According to ML-DFT-r2SCAN, a-Si0.63Sr0.32Sc0.05OxNy (N/(N+O) = 0.06) (remark: a learned potential made the glass) has a formation energy of -2.98 eV atom⁻¹. At the ML-r2SCAN+D3 level, amorphous silicon-arsenic-tellurium (17 at.% Si, 6 at.% As and 77 at.% Te) (remark: a learned potential made the glass) shows a formation energy of 0.07 eV atom⁻¹. At the ML-DFT-r2SCAN level, amorphous Sb oxynitride with 27% N (remark: a learned potential made the glass) shows a formation energy of -1.26 eV atom⁻¹. According to ML-r2SCAN+D3, amorphous arsenic-antimony-tellurium (32 at.% As, 10 at.% Sb and 58 at.% Te) (remark: a learned potential made the glass) has a formation energy of 0.09 eV atom⁻¹. According to ML-r2SCAN+D3, amorphous silicon-antimony-tellurium-sulfur (12 at.% Si, 18 at.% Sb, 22 at.% Te and 48 at.% S) (remark: a learned potential made the glass) has a formation energy of -0.28 eV atom⁻¹. At the ML-r2SCAN+D3 level, amorphous gallium-germanium-selenium (14 at.% Ga, 36 at.% Ge and 50 at.% Se) (remark: a learned potential made the glass) shows a formation energy of -0.24 eV atom⁻¹. At the ML-DFT-r2SCAN level, amorphous Ta82As18 oxide (remark: a learned potential made the glass) shows a formation energy of -2.68 eV atom⁻¹. At the ML-r2SCAN+D3 level, amorphous Ga26Ge20Se54 (remark: a learned potential made the glass) shows a formation energy of -0.39 eV atom⁻¹. According to ML-r2SCAN+D3, amorphous antimony-selenium (26 at.% Sb and 74 at.% Se) (remark: a learned potential made the glass) has a formation energy of -0.06 eV atom⁻¹. According to ML-DFT-r2SCAN, a-Si19.9Sc17O58.7N4.4 (remark: a learned potential made the glass) has a formation energy of -3.10 eV atom⁻¹. According to ML-r2SCAN+D3, amorphous silicon-arsenic-antimony (6 at.% Si, 27 at.% As and 67 at.% Sb) (remark: a learned potential made the glass) has a formation energy of 0.01 eV atom⁻¹. According to ML-DFT-r2SCAN, a-Si19.8Y16.7Ti2.3O44.6N16.5 (remark: a learned potential made the glass) has a formation energy of -2.78 eV atom⁻¹.